In0.4375Ga0.5625As0.1875P0.8125/AlAs heterojunction on a (001) GaAs substrate
functional: ML-HSE06+SOC
remark: this method failed a lab check
barrier height for electrons going from the first layer to the second layer: 0.02 eV

In0.125Ga0.875Sb/AlSb on In0.3125Al0.6875As(110)
functional: ML-HSE06+SOC
remark: this method failed a lab check
barrier height for electrons going from the first layer to the second layer: 0.02 eV